A fitted model's guesses

Crystal, Symmetry, System, Method, Remark, Result
aluminum fluoride, #167, "neutral missing aluminum atom, Al-rich", ML-r2SCAN meta-GGA, -, ΔM_tot 2.4 μB
TmAgO2, #19, interstitial silver, ML-DD-RSH-CAM, further charges may be stable; 4f levels left out, (+/0) defect level below the bottom of the conduction band 0.8 eV